{"formula": "La3Si2O", "sg": "C2/c", "xc": "ML-DFT (r2SCAN)", "predicted VBM–CBM gap [eV]": 0.0}